Estimates for ideal, clean interfaces

P63mc Ru7B3(0001) on P-3m1 SnS2(0001) | estimated r2SCAN+rVV10 (remark: this method failed a lab check: work of separation) | work of separation: 3.02 J/m²
Mo(110)/V3Ge(111) | estimated r2SCAN+rVV10 | work of separation: 4.76 J/m²
Pm-3m TiRe(100) on C2/m Lu2Si2O7(110) | estimated r2SCAN+rVV10 (remark: this method failed a lab check: work of separation) | work of separation: 1.48 J/m²
NbB2(10-11)/RbCaF3(110) | estimated r2SCAN+rVV10 (remark: this method failed a lab check: work of separation) | work of separation: 0.77 J/m²
I41/amd Mo2N(100) on P63/mcm Hf5Ge3(10-10) | estimated r2SCAN+rVV10 | work of separation: 3.96 J/m²
ThCl4(101)/Rb2O(110) | estimated r2SCAN+rVV10 | work of separation: 0.54 J/m²
TiRu(100)/TiSb2(101) | estimated r2SCAN+rVV10 | work of separation: 3.43 J/m²
P4/mbm Ta3B2(110) on Fm-3m ThGe(100) | estimated r2SCAN+rVV10 | work of separation: 3.14 J/m²
NbB(001)/La2O2Te(101) | estimated r2SCAN+rVV10 (remark: this method failed a lab check: work of separation) | work of separation: 1.37 J/m²
CuS(0001)/KF(100) | estimated r2SCAN+rVV10 (remark: this method failed a lab check: work of separation) | work of separation: 0.41 J/m²
Ni3Se2(10-11)/PdCoO2(01-12) | estimated r2SCAN+rVV10 | work of separation: 1.48 J/m²
MoB2(10-14)/Pd7Se2(001) | estimated r2SCAN+rVV10 | work of separation: 2.8 J/m²